Surrogate-model predictions.

| Crystal | Symmetry | System | Functional | Remark | Ionisation energy [eV] |
|---|---|---|---|---|---|
| Ba5Y8Mn4S21 | I4/m | (110) surface | ML-r²SCAN+U | - | 4.4 |
| Ge2N6Sr5 | C2/c, monoclinic | (11-2) face | ML-r2SCAN | - | 2.6 |
| PbCu2Se2 | C2/c | (11-2) surface | ML-r2SCAN | - | 4.6 |
| BrI5Zn2 | C2/c, monoclinic | (100) face | ML-r2SCAN | - | 6.3 |
| Li6NdPrS6 | P21212, orthorhombic | (221) face | ML-r2SCAN | 4f levels left out | 5.3 |
| Te8P8S9O27 | I41 | (100) surface | ML-r²SCAN+rVV10 | - | 6.4 |
| Cd2Mn3O8 | C2/m, monoclinic | (100) face | ML-PBEsol | - | 5.2 |
| Ge2O6Ti | P42/mnm, tetragonal | (110) face | ML-r2SCAN | - | 8.0 |
| Br8Na2Ni3 | R-3m, rhombohedral | (20-25) face | ML-r²SCAN+U | - | 6.4 |
| GaOF | Cmmm | (010) surface | ML-r2SCAN | - | 8.2 |
| tristrontium magnesium disilicate | C2/c, monoclinic | (310) face | ML-r2SCAN | - | 5.9 |
| Ce2O11Te4 | C2/c, monoclinic | (20-1) face | ML-r²SCAN+U | - | 4.0 |
| ZnRe2N4 | P63/mmc | (10-10) surface | ML-r2SCAN | - | 4.5 |
| Al3FeMg2O8 | Pmn21, orthorhombic | (110) face | ML-r²SCAN+U+rVV10 | - | 5.7 |
| BiNiO6Sr2 | I4/m, tetragonal | (110) face | ML-r²SCAN+rVV10 | - | 4.7 |
| AgK2O4Sb | P4/mmm, tetragonal | (100) face | ML-r2SCAN | - | 3.8 |